Estimated by a model fitted to DFT

Crystal	Functional	Remark	Result
hexagonal La₁₀Si₈O₃(101̄0) deposited on bcc Na(110)	ML-estimated r²SCAN+rVV10	-	work per unit area to separate the interface into two free surfaces 0.91 J m⁻²
hexagonal WC(101̄1) deposited on orthorhombic BiTi₈O₇(010)	ML-estimated r²SCAN+rVV10	-	work per unit area to separate the interface into two free surfaces 3.87 J m⁻²
α-BaCu₂S₂(100) deposited on rhombohedral TlErS₂(0001)	ML-estimated r²SCAN+rVV10	-	work per unit area to separate the interface into two free surfaces 0.68 J m⁻²
hexagonal Tm(0001) deposited on tetragonal V₈N(100)	ML-estimated r²SCAN+rVV10	-	work per unit area to separate the interface into two free surfaces 3.76 J m⁻²
Fd-3m ZnFe2O4(110) on Pbam Bi2Al4O9(100)	ML-estimated r²SCAN+rVV10	-	work per unit area to separate the interface into two free surfaces 1.5 J m⁻²
hexagonal Co(101̄1) deposited on orthorhombic Ag₃Sn(001)	ML-estimated r²SCAN+rVV10	-	work per unit area to separate the interface into two free surfaces 2.65 J m⁻²
Pm-3n Nb3Au(111) on F-43m NiMnSb(111)	ML-estimated r²SCAN+rVV10	-	work per unit area to separate the interface into two free surfaces 3.75 J m⁻²
trigonal PtSe₂(0001) deposited on hexagonal BaAg₅(0001)	ML-estimated r²SCAN+rVV10	-	work per unit area to separate the interface into two free surfaces 1.03 J m⁻²
R3m MoS2(0001) on P63/mmc CuAlO2(10-10)	ML-estimated r²SCAN+rVV10	-	work per unit area to separate the interface into two free surfaces 0.38 J m⁻²
hexagonal Nb₃S₄(101̄0) deposited on rhombohedral MgCN₂(011̄2)	ML-estimated r²SCAN+rVV10	this method failed a lab check: work of separation	work per unit area to separate the interface into two free surfaces 0.86 J m⁻²
tetragonal TiAl(001) deposited on δ-Ni₂Si(101)	ML-estimated r²SCAN+rVV10	-	work per unit area to separate the interface into two free surfaces 4.57 J m⁻²
hexagonal Re(101̄0) deposited on tetragonal CuGaS₂(101)	ML-estimated r²SCAN+rVV10	this method failed a lab check: work of separation	work per unit area to separate the interface into two free surfaces 2.13 J m⁻²
Fm-3m ZrN(100) on Fm-3m RbH(100)	ML-estimated r²SCAN+rVV10	this method failed a lab check: work of separation	work per unit area to separate the interface into two free surfaces 0.74 J m⁻²
tetragonal TiAl(101) deposited on orthorhombic LaRh(010)	ML-estimated r²SCAN+rVV10	-	work per unit area to separate the interface into two free surfaces 2.22 J m⁻²
P4/mmm PdHg(101) on Fm-3m Yb(100)	ML-estimated r²SCAN+rVV10	-	work per unit area to separate the interface into two free surfaces 2.35 J m⁻²
bcc Li(100) deposited on cubic CoGa(111)	ML-estimated r²SCAN+rVV10	-	work per unit area to separate the interface into two free surfaces 2.62 J m⁻²
SnO₂(100) (rutile structure) with an AgMg(110) overlayer	ML-estimated r²SCAN+rVV10	this method failed a lab check: a work of adhesion's change between two substrates	reversible work per unit area to separate the interface into two free surfaces 1.84 J m⁻²
rutile IrO₂(100) deposited on orthorhombic SrSn(010)	ML-estimated r²SCAN+rVV10	-	work per unit area to separate the interface into two free surfaces 1.98 J m⁻²
orthorhombic GeSe(001) deposited on cubic ScPdSb(110)	ML-estimated r²SCAN+rVV10	-	work per unit area to separate the interface into two free surfaces 1.17 J m⁻²
cubic HoTe(100) deposited on body-centered tetragonal In(001)	ML-estimated r²SCAN+rVV10	-	work per unit area to separate the interface into two free surfaces 0.92 J m⁻²
P63/mmc LiO(10-12) on Immm Na2PtO2(010)	ML-estimated r²SCAN+rVV10	-	work per unit area to separate the interface into two free surfaces 1.54 J m⁻²
cubic InSb(100) deposited on hexagonal LaBr₃(112̄0)	ML-estimated r²SCAN+rVV10	-	work per unit area to separate the interface into two free surfaces 0.23 J m⁻²
tetragonal CuAu(101) deposited on TaN(112̄0) (P6̄2m)	ML-estimated r²SCAN+rVV10	-	work per unit area to separate the interface into two free surfaces 1.93 J m⁻²
orthorhombic BaPd(010) deposited on orthorhombic CsS(011)	ML-estimated r²SCAN+rVV10	this method failed a lab check: work of separation	work per unit area to separate the interface into two free surfaces 0.4 J m⁻²
cubic ZrRu(100) deposited on hexagonal SrAg₅(112̄1)	ML-estimated r²SCAN+rVV10	-	work per unit area to separate the interface into two free surfaces 2.67 J m⁻²
cubic MgPd(111) deposited on cubic HfW₂(100)	ML-estimated r²SCAN+rVV10	-	work per unit area to separate the interface into two free surfaces 4.01 J m⁻²
bcc W(111) deposited on L21 Co₂MnAl(111)	ML-estimated r²SCAN+rVV10	-	work per unit area to separate the interface into two free surfaces 5.74 J m⁻²
monoclinic Cu₂GeSe₃(010) deposited on chalcopyrite AgInTe₂(001)	ML-estimated r²SCAN+rVV10	-	work per unit area to separate the interface into two free surfaces 0.55 J m⁻²
Cmcm Pd3S(001) on P63/mmc Ru(10-10)	ML-estimated r²SCAN+rVV10	-	work per unit area to separate the interface into two free surfaces 3.43 J m⁻²
I41/amd Mo2N(001) on Pm-3m HoTl(100)	ML-estimated r²SCAN+rVV10	-	work per unit area to separate the interface into two free surfaces 3.14 J m⁻²
trigonal TiTe₂(0001) deposited on cubic ZnS(110)	ML-estimated r²SCAN+rVV10	this method failed a lab check: work of separation	work per unit area to separate the interface into two free surfaces 0.22 J m⁻²
Cmcm FeAl6(100) on P42/nmc ZrO2(100)	ML-estimated r²SCAN+rVV10	this method failed a lab check: work of separation	work per unit area to separate the interface into two free surfaces 1.96 J m⁻²